According to ML-r2SCAN+rVV10 with HSE06 band edges, the TiN(100)/hexagonal CdS(0001)A interface (remark: this method failed a lab check) has an electron barrier height of 0.00 eV. According to ML-r2SCAN+rVV10 with HSE06 band edges, P63/mmc Cr2AlC(0001) on C2/m SrBi2O4(100) (remark: this method failed a lab check) has an electron barrier height of 0.67 eV. According to ML-r2SCAN+rVV10 with HSE06 band edges, the NdMg<sub>2</sub>(100)/Sr<sub>4</sub>As<sub>2</sub>O(001) interface (remark: this method failed a lab check; 4f levels left out) has an electron barrier height of 0.15 eV. According to ML-r2SCAN+rVV10 with HSE06 band edges, the TaN(10-10) [P-62m]/InSbS<sub>3</sub>(001) interface (remark: this method failed a lab check) has an electron barrier height of 0.44 eV.